ML-r²SCAN+rVV10 gives N2PtSe2 (C2/m) a SOC-corrected formation energy of -0.22 eV atom⁻¹.
ML-r²SCAN+U predicts that Ba4MnGe3O12 (Im-3m) has a SOC-corrected formation energy of -2.46 eV atom⁻¹.
ML-r²SCAN+rVV10 predicts that YInGa2Br6 (R3) has a SOC-corrected formation energy of -1.17 eV atom⁻¹.
ML-r²SCAN gives GeMn (P6/mmm) a SOC-corrected formation energy of -0.09 eV atom⁻¹.